# Estimates from a network trained on simulations for materials that may not exist

1. ordered Rb0.2K0.8At [Immm]: ML-r2SCAN+rVV10 (remark: without LO-TO splitting) highest zone-center phonon 124 cm-1
2. intermetallic Ni4RhPt [P4/mmm]: ML-PBEsol resistivity at 300 K 4.12 μΩ cm
3. Ca3MnW3SO16 [C2/m], at 300 K: ML-r2SCAN+U isotopically pure lattice thermal conductivity 1.95 W/(m K)
4. Ru2AuAl3 [Imma]: ML-PBEsol predicted band gap 0.00 eV
5. amorphous Si13Te38Se36S13: ML-HSE06 (remark: a learned potential made the glass) predicted gap without tail states 1.77 eV
6. In(101) contact to ML GeS: ML-r2SCAN+rVV10 unrelaxed work of separation 0.49 J/m²
7. IrTe2 contact to ML MoS2: ML-r2SCAN+rVV10 unrelaxed work of separation 0.30 J/m²
8. barium aluminum sulfide Ba2AlS4 [P-1], (010) surface plane, from the bulk band edges: ML-r2SCAN+rVV10 ionization potential 4.64 eV
9. Cr4CS3 (10-17) [P6_3/mmc]: ML-r2SCAN surface energy 1.15 J/m2
10. amorphous Al0.46La0.3Hf0.24O0.968N0.435: ML-r2SCAN+rVV10 (remark: a learned potential made the glass) formation energy -2.85 eV/atom
11. ZrNH [P2_1/m]: ML-r2SCAN and HSE06 static dielectric constant 21.1
12. intermetallic HfV6Sn4 (10-11) [R-3m]: ML-PBEsol work function 4.37 eV
13. MgPt2Zn [P4/mmm]: ML-r2SCAN plasma frequency 6.92 eV
14. intermetallic Th3Ti9Al4Au16 [P4mm]: ML-r2SCAN predicted band gap 0.00 eV
15. lithium zinc gallium selenide LiZnGaSe3 [Cm]: ML-HSE06 predicted band gap 2.40 eV
16. Sr2AuO2Cl [R-3m], Tb dopant on a Sr site (Tb_Sr), in the growth that favours it most: ML-r2SCAN with HSE06 band edges (remark: further charges may be stable) formation energy with Fermi level in mid gap 1.72 eV
17. Y4CSe2S [P2/m]: ML-r2SCAN shear modulus 63 GPa
18. ordered Hf0.5Ti0.5O2 [P-4m2], interchange of one Hf atom and one Ti atom, charge: 0: ML-r2SCAN energy to exchange two nearby atoms 0.24 eV
19. Cs3BaLi3Mg5H18 [P21]: ML-r2SCAN shear modulus 18.3 GPa
20. scandium hafnium antimonide Sc4HfSb5 [Immm]: ML-r2SCAN plasma frequency 3.06 eV
21. Sn(101) contact to ML MoTe2: ML-r2SCAN+rVV10 unrelaxed work of separation 0.40 J/m²
22. amorphous Ge31S69: ML-r2SCAN with HSE06's shift (remark: a learned potential made the glass; this method failed a lab check) predicted Tauc gap 2.34 eV
23. rubidium tin palladium selenide Rb2Sn2Pd4Se11 [P2_1/m]: ML-r2SCAN (remark: without LO-TO splitting) highest zone-center phonon 267 cm-1
24. intermetallic CaLa2Bi9 [R-3m]: ML-r2SCAN formation energy -0.50 eV/atom
25. K2MgH4(001) (I4/mmm)/AlP(100) (F-43m), coincidence cell 2: ML-r2SCAN+rVV10 with HSE06 band edges valence offset (film less substrate) -1.36 eV
26. amorphous 63SiO2·19.9Al2O3·17.1Ta2O5: ML-HSE06 (remark: a learned potential made the glass) predicted gap with tail states 4.95 eV
27. Ru2P–β-Ga2O3(001) interface: ML-r2SCAN with HSE06 band edges (remark: this method failed a lab check) electron barrier 0.91 eV
28. strontium tin iridium oxide Sr7SnIr8O24 [P-4]: ML-r2SCAN (remark: without LO-TO splitting) highest zone-center phonon 703 cm-1
29. ordered Cs0.5Rb0.5PS3 [Pmmn]: ML-r2SCAN hole mass 2.64 m_e
30. Ba3Ca3VP7O26 [Pnma], Ca migration by the vacancy mechanism, charge: 2, path: the easiest: ML-r2SCAN on a learned potential's paths migration barrier 1.50 eV
31. VN(100) contact to ML MoS2: ML-r2SCAN+rVV10 with HSE06 band edges (remark: this method failed a lab check) electron barrier 0.22 eV
32. Ti4NbS8 [R-3m]: ML-r2SCAN predicted band gap 0.00 eV